Calculated results with some random noise added

InGaZnO4 (P2/m), nearest-neighbor pair of a F_i interstitial and substitutional Al on the Ga sublattice, an ordered alloy | approximate HSE06 (remark: Al_Ga–F_i can rearrange into a lower defect; F_i can rearrange into a lower defect) | association energy for Al_Ga(0) + F_i(-1) → Al_Ga–F_i(-1) 0.02 eV
monoclinic HfO2, substitutional Si on the Hf sublattice | approximate HSE06 (remark: some electrons of Si_Hf(-2) may be the host's own) | charge transition level (-1/-2) below the conduction band minimum 0.58 eV
4H-SiC (P63mc), Al_Si-Mg_Si complex | approximate HSE06 | 0/-1 level, VBM-referenced 0.23 eV
zinc-blende GaSb, Ag_int(+1) | approximate r2SCAN | migration energy (in all three dimensions) 0.24 eV
bulk hexagonal BN, Be_B-C_B complex | approximate HSE06 | binding energy (positive if they attract) (Be_B(-1) + C_B(+1) → Be_B–C_B(0)) 1.46 eV
wurtzite GaN, Sn on Ga's site next to interstitial H | approximate HSE06 | binding energy (positive if they attract) (Sn_Ga(+1) + H_i(+1) → Sn_Ga–H_i(+2)) -0.6 eV
zinc-blende SiGe, single O interstitial and interstitial H side by side, an ordered alloy | approximate HSE06 | binding energy, neutral complex from neutral partners 0.57 eV
C (Fd-3m), 1NN complex of a single B atom replacing C with Be on the C sublattice | approximate HSE06 | binding energy (positive if they attract) (Fermi level at the valence band's top) 1.84 eV
c-In2O3, Mg on In's site | approximate HSE06 | transition level above valence band (0/-1) 0.26 eV
Si, vacancy-assisted N on Si sites (with V_Si) in the 0 charge state, diamond-cubic, unpaired electrons: 1 | approximate r2SCAN (remark: The program warned of excitonic_instability at the lowest form or on the highest hop, so an electronic state may not be the lowest) | migration barrier (in all three dimensions) 3.34 eV
bulk 2H-WS2, Zn(i), q = +2 | approximate HSE06 | energy barrier for diffusion (excluding formation) (within the (0 0 1) plane) 0.03 eV
wurtzite ZnO, Mg_Zn substitution paired with a Mg_Zn substitution | approximate HSE06 | charge-conserving binding energy for Mg_Zn(0) + Mg_Zn(0) → Mg_Zn–Mg_Zn(0) -0.47 eV
rhombohedral LaAlO3 (R-3c), Ca substituting for La with a vacant O site as its nearest neighbour | approximate HSE06 | binding energy evaluated at the valence band's top -0.22 eV
Hf0.5Zr0.5O2 in hafnia's polar orthorhombic form, with Hf and Zr in alternate (001) planes, Mg on Hf's site next to Sr on Hf's site | approximate HSE06 | binding energy (Fermi level at mid-gap) -0.5 eV
hexagonal La2O3, one Si atom in place of a host La atom as a nearest neighbour of the Si-on-La substitution | approximate HSE06 (remark: the host may rearrange around Si_La–Si_La(-2)) | ε(0/-2) above the valence band maximum 4.4 eV
β-Ga2O3, first-neighbour pair formed by the Ga monovacancy and one In atom in place of a host Ga atom | approximate HSE06 (remark: In_Ga–v_Ga can rearrange into a lower defect) | ε(0/-1) measured down from the conduction band edge 3.34 eV